Estimated by a model fitted to DFT

- monoclinic HfO2 [P2_1/c], Si_O-Cu_i: ML-hybrid DFT (HSE06) binding energy (positive if they attract) (Si_O(0) + Cu_i(+1) → Si_O–Cu_i(+1)) 1.06 eV
- SnO2 [P42/mnm], Cr migration by the interstitial mechanism, rutile, charge +6: ML-estimated DFT (r2SCAN) migration barrier 1.05 eV
- tetragonal OSn, Ta interstitial migration, 1+ charge state: surrogate DFT (r2SCAN) migration barrier 1.2 eV
- monoclinic GaInO4Zn [P2/m], Cd_Ga-W_In, alloy with ordered site occupancy: ML-hybrid DFT (HSE06) (remark: shallow levels aren't counted) transition level above valence band (+1/0) 2.94 eV
- α-quartz O2Si [P3_221], Cu_i-Cu_i: ML-hybrid DFT (HSE06) (remark: shallow levels aren't counted) transition level above valence band (+2/0) 4.11 eV
- 2H-MoS2 [P63/mmc], Ti on Mo's site next to Ti on Mo's site: ML-predicted hybrid DFT (HSE06) (remark: shallow levels aren't counted) transition level above valence band (-2/-3) 1.26 eV
- 4H-CSi, Ge_Si-Co_i: surrogate hybrid DFT (HSE06) binding energy (positive if they attract) (Fermi level at the valence band's top) -0.09 eV
- Si-I, Sb_Si-Mn_i: ML-predicted hybrid DFT (HSE06) (remark: shallow levels aren't counted) transition level above valence band (+2/+1) 0.66 eV
- tungstenite (S2W) [P6_3/mmc], Y_W-H_i: ML-predicted hybrid DFT (HSE06) binding energy (positive if they attract) (Fermi level at the valence band's top) 1.02 eV
- wurtzite GaN [P6_3mc], Cd_Ga-Cu_i: ML-estimated hybrid DFT (HSE06) binding energy (positive if they attract) (Cd_Ga(-1) + Cu_i(+2) → Cd_Ga–Cu_i(+1)) 1.32 eV
- zinc-blende GaAs [F-43m], Sn on Ga's site next to interstitial Na: ML-hybrid DFT (HSE06) (remark: shallow levels aren't counted) transition level above valence band (+2/0) 1.21 eV
- α-Al2O3, Mg_Al-Sr_Al: ML-hybrid DFT (HSE06) binding energy (positive if they attract) (between neutral defects) 0.96 eV
- cubic diamond (C), Se_C-Si_C: estimated hybrid DFT (HSE06) (remark: shallow levels aren't counted) transition level below conduction band (+1/0) 2.04 eV
- zincblende Si0.5Ge0.5 [F-43m], Ca_Ge-Ga_Ge, alloy with ordered site occupancy: ML-predicted hybrid DFT (HSE06) binding energy (positive if they attract) (Ca_Ge(-1) + Ga_Ge(-1) → Ca_Ge–Ga_Ge(-2)) -0.09 eV
- monoclinic ordered Hf0.5Zr0.5O2 [Pc], Sc_Hf-Y_Hf, alloy with ordered site occupancy: ML-predicted hybrid DFT (HSE06) (remark: shallow levels aren't counted) transition level below conduction band (+2/+1) 5.16 eV
- Si2N2O [Cmc21], C on O's site next to P on N's site: ML-hybrid DFT (HSE06) binding energy (positive if they attract) (C_O(-2) + P_N(0) → C_O–P_N(-2)) 0.59 eV
- rutile O2Ti, B_Ti-B_Ti: ML-hybrid DFT (HSE06) (remark: shallow levels aren't counted) transition level above valence band (0/-2) 0.85 eV
- monoclinic O2Zr [P2_1/c], P_Zr-V_O: ML-estimated hybrid DFT (HSE06) (remark: shallow levels aren't counted) transition level above valence band (0/-1) 4.22 eV
- bixbyite In2O3, Fe_In-Mg_In: surrogate hybrid DFT (HSE06) binding energy (positive if they attract) (Fe_In(0) + Mg_In(-1) → Fe_In–Mg_In(-1)) 0.02 eV
- cubic O3Y2 [Ia-3], B_Y-Mo_Y: ML-estimated hybrid DFT (HSE06) binding energy (positive if they attract) (B_Y(0) + Mo_Y(+1) → B_Y–Mo_Y(+1)) 0.77 eV
- BN [P63/mmc], La migration by the interstitial mechanism, hexagonal, charge +3: ML-predicted DFT (r2SCAN) migration barrier 0.8 eV
- wurtzite AlN, Ar interstitial migration, neutral charge state: estimated hybrid DFT (HSE06) migration barrier 0.98 eV
- diamond-cubic Ge [Fd-3m], Cr_Ge-Na_i: estimated hybrid DFT (HSE06) binding energy (positive if they attract) (Fermi level at the conduction band's bottom) 0.19 eV
- wurtzite OZn [P6_3mc], As_O-P_Zn: surrogate hybrid DFT (HSE06) binding energy (positive if they attract) (Fermi level at the conduction band's bottom) 1.62 eV